Estimated by a model fitted to DFT

## TaC [Fm-3m], P_C–V_C pair, rock-salt
surrogate r2SCAN results
migration energy: 3.73 eV

## MoS2 [P63/mmc], interstitially diffusing P with charge +1, bulk 2H
estimated HSE06 results
rate-limiting migration barrier: 0.84 eV

## ZrO2 [P21/c], interstitial Mo [+3], monoclinic
surrogate HSE06 results
migration enthalpy: 2.49 eV

## C, C-site Zr with an adjacent C vacancy carrying total charge -1, diamond-cubic
estimated r2SCAN results
migration barrier: 8.99 eV

## anatase TiO2, P_i in charge state +3
surrogate r2SCAN results
rate-limiting migration barrier: 1.65 eV

## GeO2, Fe in interstitial configuration carrying total charge +1, α-quartz
ML-predicted r2SCAN results
migration barrier: 0.21 eV

## ZnSe [F-43m], migration of interstitial C, zinc-blende, charge +2
estimated HSE06 results
migration barrier: 0.99 eV

## GaAs, vacancy-assisted F on As sites (with V_As) [+1], zinc-blende
ML-estimated HSE06 results
activation energy for migration: 2.58 eV

## SiC, Cr on Si moving with a neighbouring V_Si with charge +2, 3C
estimated r2SCAN results
long-range migration barrier: 6.08 eV

## Ga2O3 [C2/m], N interstitial [+5], β-phase
surrogate r2SCAN results
hopping barrier for long-range diffusion: 1.56 eV

## hafnon, HfSiO4, Se_int(+2)
ML-HSE06 results
kinetic barrier to long-range diffusion: 0.97 eV

## ZnTe [F-43m], N interstitial, q = +1, zinc-blende
ML-estimated HSE06 results
long-range migration barrier: 0.94 eV

## bulk 2H-WS2, Pd on interstitial sites in charge state 0
estimated r2SCAN results
migration enthalpy: 0.84 eV

## AlN [P63mc], P migration by the interstitial mechanism, wurtzite, charge +3
ML-predicted r2SCAN results
migration enthalpy: 1.55 eV

## NiSi [Pnma], Cl migration by the vacancy mechanism, orthorhombic, on Ni's site, paired with a vacancy of Ni
surrogate r2SCAN results
energy barrier for diffusion (excluding formation): 2.19 eV

## CdTe [F-43m], migration of interstitial Zr, zinc-blende, charge +2
ML-HSE06 results
long-range migration barrier: 1.34 eV

## SnO, S(O) diffusing via V(O) carrying total charge +2, tetragonal
ML-predicted r2SCAN results
activation energy for migration: 1.45 eV

## BeO [P63mc], P migration by the vacancy mechanism, wurtzite, on O's site, paired with a vacancy of O, charge +1
surrogate r2SCAN results
activation energy for migration: 2.99 eV

## In2O3 [Ia-3], Mo interstitial with charge +3, bixbyite
ML-predicted r2SCAN results
energy barrier for diffusion (excluding formation): 1.75 eV

## LaAlO3 [R-3c], Si atom at an interstitial site, q = +4, rhombohedral
ML-predicted r2SCAN results
rate-limiting migration barrier: 2.24 eV

## MgO [Fm-3m], Cl in interstitial configuration, q = +1, rock-salt
estimated r2SCAN results
migration barrier: 1.62 eV

## silicon, -1 state of Sb interstitial
ML-predicted r2SCAN results
diffusion barrier: 0.86 eV

## Ta [Im-3m], migration of interstitial F, bcc
surrogate r2SCAN results
migration enthalpy: 0.8 eV

## ZrN, Zn_N–V_N complex, rock-salt
surrogate r2SCAN results
long-range migration barrier: 3.81 eV

## wurtzite GaN, mobile interstitial Ta carrying total charge +5
ML-r2SCAN results
diffusion barrier: 1.88 eV

## SiGe [F-43m], Co migration by the interstitial mechanism, ordered zinc-blende, charge 0
ML-predicted HSE06 results
migration barrier: 0.39 eV

## fluorite-type CoSi2, vacancy-assisted Nb on Si sites (with V_Si)
estimated r2SCAN results
long-range migration barrier: 2.11 eV

## HfO2, interstitial B atom in charge state +1, monoclinic
ML-predicted r2SCAN results
migration barrier: 1.26 eV

## TiSi2 [Fddd], Te on the Si site paired with a Si vacancy, C54
ML-predicted r2SCAN results
migration enthalpy: 1.18 eV

## GaSb [F-43m], migration of interstitial Pd, zinc-blende, charge 0
estimated r2SCAN results
rate-limiting migration barrier: 0.28 eV

## wurtzite ZnO, Ti interstitial in the +4 charge state
ML-r2SCAN results
energy barrier for diffusion (excluding formation): 1.55 eV

## YF3, Sn interstitial with charge 0, orthorhombic
estimated r2SCAN results
migration barrier: 0.7 eV